Machine-learned estimates follow: all values approximate what the named method would give, and none is a calculation or measurement. Some random noise has been added.

Method: estimated DFT-HSE06; property: incremental binding energy (separate cluster and interstitial minus the combined complex, all neutral); structure: interstitial Zr attached to a cluster of four Sb substituted next to a vacancy in silicon; value: about 1.3 eV.
Modelling the carbon–platinum complex (C_Ge–Ptᵢ) in α-Ge with estimated DFT-HSE06, one finds that the binding energy for neutral pair from neutral constituents (energy cost of separating the pair) is 0.8 eV.
Note on the Bi-Cd pair (Bi(Si)–Cd(Si)) in silicon-I: pair binding energy for neutral defects (> 0 is attractive) with estimated DFT-HSE06 is 1.5 eV.
For Cd on Si's site next to Fe on Si's site in zinc-blende SiGe (F-43m, an ordered alloy), we find the estimated DFT-HSE06 E_bind (neutral pair from neutral constituents, isolated defects minus complex) to be 0.7 eV.
Property: interstitial trapping energy; system: the complex formed when one Mn atom in an interstitial position joins a vacancy with four Bi on neighbouring lattice sites in Si (elemental silicon) (remark: all defects neutral); estimated DFT-HSE06 value: 1.1 eV.
The table lists the estimated DFT-HSE06 complex binding energy (isolated defects minus complex) for neutral pair from neutral constituents for the Hfᵢ-Se(Si) associate in zinc blende Si₀.₅Ge₀.₅ (F4̄3m, an ordered alloy) as about 1.4 eV.
The estimated DFT-HSE06 prediction for the pair binding energy (positive if bound) for neutral defects of a nearest-neighbor P_Ge–Pd_Si pair in zinc-blende SiGe (an ordered alloy) is about 1.9 eV.
Within the estimated DFT-HSE06 approximation, the binding energy (positive if they attract) (between neutral defects) for Re substituting for Si next to H substituting for Si in zinc blende Si₀.₅Ge₀.₅ (alloy in an ordered configuration) takes the value 0.7 eV.
As for the Zr$_{i}$–Na$_{i}$ complex in zinc-blende SiGe (No. 216, alloy with ordered site occupancy), the complex binding energy (energy cost of separating the pair) for neutral pair from neutral constituents with estimated DFT-HSE06 comes out at 1.2 eV.
When a single Al interstitial held at the vacancy-centred Se4V cluster in germanium (Ge) (remark: all defects neutral) is treated with estimated DFT-HSE06, the interstitial-to-cluster binding energy is about 1.9 eV.
The estimated DFT-HSE06 functional places the interstitial trapping energy (energy before capture minus energy after, neutral charge states throughout) for an extra Ag atom between lattice sites trapped by a dopant-vacancy complex of composition Sb2V in Si (silicon) at 3.65 eV.
